1. Ge0.875Sn0.125/AlP0.4375Sb0.5625 on Si0.25Ge0.75(001): ML-HSE06 + spin-orbit coupling (remark: this method failed a lab check) valence band step from AlP₀.₄₃₇₅Sb₀.₅₆₂₅ to Ge₀.₈₇₅Sn₀.₁₂₅ 0.78 eV
2. Al₀.₉₃₇₅Ga₀.₀₆₂₅As₀.₅P₀.₅/ZnCdS (Zn content 62.5%) interface, strained to InP (001): ML-HSE06 + spin-orbit coupling (remark: this method failed a lab check) valence band step from Zn₀.₆₂₅Cd₀.₃₇₅S to Al₀.₉₃₇₅Ga₀.₀₆₂₅As₀.₅P₀.₅ 0.80 eV
3. InAs/In₀.₁₂₅Al₀.₅Ga₀.₃₇₅Sb interface, strained to GaSb (001): ML-HSE06 + spin-orbit coupling (remark: this method failed a lab check) valence band step from In₀.₁₂₅Al₀.₅Ga₀.₃₇₅Sb to InAs -0.44 eV
4. In₀.₁₂₅Al₀.₇₅Ga₀.₁₂₅N/InGaN (In content 18.75%) interface, strained to Al₀.₁₈₇₅Ga₀.₈₁₂₅N (0001): ML-HSE06 + spin-orbit coupling (remark: this method failed a lab check) valence band step from In₀.₁₈₇₅Ga₀.₈₁₂₅N to In₀.₁₂₅Al₀.₇₅Ga₀.₁₂₅N -0.61 eV
5. InAlN (In content 18.75%)/AlGaN (Al content 75%) interface, strained to AlN (0001): ML-HSE06 + spin-orbit coupling (remark: this method failed a lab check) valence band step from Al₀.₇₅Ga₀.₂₅N to In₀.₁₈₇₅Al₀.₈₁₂₅N 0.38 eV
6. AlGaAs (Al content 81.25%)/AlAsP (P content 87.5%) interface, strained to Ge (110): ML-HSE06 + spin-orbit coupling (remark: this method failed a lab check) valence band step from AlAs₀.₁₂₅P₀.₈₇₅ to Al₀.₈₁₂₅Ga₀.₁₈₇₅As 0.42 eV
7. InP/ZnMgSe (Zn content 18.75%) interface, strained to In₀.₅Ga₀.₅As (001): ML-HSE06 + spin-orbit coupling (remark: this method failed a lab check) valence band step from Zn₀.₁₈₇₅Mg₀.₈₁₂₅Se to InP 1.16 eV
8. Al₀.₃₁₂₅Ga₀.₆₈₇₅As₀.₇₅Sb₀.₂₅/In₀.₇₅Ga₀.₂₅As₀.₀₆₂₅P₀.₉₃₇₅ interface, strained to InP (001): ML-HSE06 + spin-orbit coupling (remark: this method failed a lab check) valence band step from In₀.₇₅Ga₀.₂₅As₀.₀₆₂₅P₀.₉₃₇₅ to Al₀.₃₁₂₅Ga₀.₆₈₇₅As₀.₇₅Sb₀.₂₅ 0.48 eV
9. CdS/MgS₀.₃₁₂₅O₀.₆₈₇₅ interface, strained to InP (001): ML-HSE06 + spin-orbit coupling (remark: this method failed a lab check) valence band step from MgS₀.₃₁₂₅O₀.₆₈₇₅ to CdS 0.31 eV
10. In₀.₃₇₅Al₀.₂₅Ga₀.₃₇₅P/Al₀.₅Ga₀.₅As₀.₇₅Sb₀.₂₅ interface, strained to AlP₀.₄₃₇₅Sb₀.₅₆₂₅ (001): ML-HSE06 + spin-orbit coupling (remark: this method failed a lab check) valence band step from Al₀.₅Ga₀.₅As₀.₇₅Sb₀.₂₅ to In₀.₃₇₅Al₀.₂₅Ga₀.₃₇₅P -0.41 eV
11. In₀.₆₂₅Al₀.₀₆₂₅Ga₀.₃₁₂₅As/GaSb interface, strained to InP (001): ML-HSE06 + spin-orbit coupling (remark: this method failed a lab check) valence band step from GaSb to In₀.₆₂₅Al₀.₀₆₂₅Ga₀.₃₁₂₅As -0.84 eV
12. GaAsP (P content 12.5%)/AlGaAs (Al content 56.25%) interface, strained to GaAs (001): ML-HSE06 + spin-orbit coupling (remark: this method failed a lab check) valence band step from Al₀.₅₆₂₅Ga₀.₄₃₇₅As to GaAs₀.₈₇₅P₀.₁₂₅ 0.29 eV
13. In₀.₈₇₅Ga₀.₁₂₅As₀.₈₇₅P₀.₁₂₅/In₀.₁₈₇₅Al₀.₇₅Ga₀.₀₆₂₅As₀.₈₁₂₅Sb₀.₁₈₇₅ interface, strained to InAs (110): ML-HSE06 + spin-orbit coupling (remark: this method failed a lab check) valence band step from In₀.₁₈₇₅Al₀.₇₅Ga₀.₀₆₂₅As₀.₈₁₂₅Sb₀.₁₈₇₅ to In₀.₈₇₅Ga₀.₁₂₅As₀.₈₇₅P₀.₁₂₅ -0.01 eV
14. InGaAs (In content 43.75%)/GaAsSb (Sb content 62.5%) interface, strained to In₀.₃₁₂₅Ga₀.₆₈₇₅As (110): ML-HSE06 + spin-orbit coupling (remark: this method failed a lab check) valence band step from GaAs₀.₃₇₅Sb₀.₆₂₅ to In₀.₄₃₇₅Ga₀.₅₆₂₅As -0.59 eV
15. AlAs0.375P0.625/Zn0.875Cd0.125S0.625Te0.375 on GaAs(001): ML-HSE06 + spin-orbit coupling (remark: this method failed a lab check) valence band step from Zn₀.₈₇₅Cd₀.₁₂₅S₀.₆₂₅Te₀.₃₇₅ to AlAs₀.₃₇₅P₀.₆₂₅ -0.22 eV
16. HgCdTe (Hg content 37.5%)/CdMgTe (Cd content 81.25%) interface, strained to Zn₀.₁₈₇₅Cd₀.₈₁₂₅Te (001): ML-HSE06 + spin-orbit coupling (remark: this method failed a lab check) valence band step from Cd₀.₈₁₂₅Mg₀.₁₈₇₅Te to Hg₀.₃₇₅Cd₀.₆₂₅Te 0.33 eV
17. Cd0.75Mg0.25Te/Cd0.375Mg0.625Te on CdTe(001): ML-HSE06 + spin-orbit coupling (remark: this method failed a lab check) valence band step from Cd₀.₃₇₅Mg₀.₆₂₅Te to Cd₀.₇₅Mg₀.₂₅Te 0.24 eV
18. AlGaAs (Al content 50%)/HgZnSe (Hg content 12.5%) interface, strained to InP (110): ML-HSE06 + spin-orbit coupling (remark: this method failed a lab check) valence band step from Hg₀.₁₂₅Zn₀.₈₇₅Se to Al₀.₅Ga₀.₅As 0.60 eV
19. In₀.₂₅Al₀.₇₅As₀.₄₃₇₅P₀.₅₆₂₅/InGaP (In content 12.5%) interface, strained to GaAs (001): ML-HSE06 + spin-orbit coupling (remark: this method failed a lab check) valence band step from In₀.₁₂₅Ga₀.₈₇₅P to In₀.₂₅Al₀.₇₅As₀.₄₃₇₅P₀.₅₆₂₅ -0.31 eV
20. ZnSe/ZnCdSe (Zn content 62.5%) interface, strained to Ge (110): ML-HSE06 + spin-orbit coupling (remark: this method failed a lab check) valence band step from Zn₀.₆₂₅Cd₀.₃₇₅Se to ZnSe -0.16 eV
21. In₀.₁₈₇₅Al₀.₃₁₂₅Ga₀.₅P/In₀.₂₅Al₀.₇₅As₀.₄₃₇₅P₀.₅₆₂₅ interface, strained to GaAs₀.₈₇₅P₀.₁₂₅ (001): ML-HSE06 + spin-orbit coupling (remark: this method failed a lab check) valence band step from In₀.₂₅Al₀.₇₅As₀.₄₃₇₅P₀.₅₆₂₅ to In₀.₁₈₇₅Al₀.₃₁₂₅Ga₀.₅P 0.05 eV
22. InAsP (P content 37.5%)/ZnSTe (Te content 43.75%) interface, strained to GaAs (110): ML-HSE06 + spin-orbit coupling (remark: this method failed a lab check) valence band step from ZnS₀.₅₆₂₅Te₀.₄₃₇₅ to InAs₀.₆₂₅P₀.₃₇₅ 0.72 eV
23. SiGe (Ge content 31.25%)/SiGe (Ge content 15.625%) interface, strained to Si₀.₅₆₂₅Ge₀.₄₃₇₅ (110): ML-HSE06 + spin-orbit coupling (remark: this method failed a lab check) valence band step from Si₀.₈₄₃₇₅Ge₀.₁₅₆₂₅ to Si₀.₆₈₇₅Ge₀.₃₁₂₅ 0.09 eV
24. In0.25Ga0.75As/Al0.3125Ga0.6875As on GaAs(001): ML-HSE06 + spin-orbit coupling (remark: this method failed a lab check) valence band step from Al₀.₃₁₂₅Ga₀.₆₈₇₅As to In₀.₂₅Ga₀.₇₅As 0.28 eV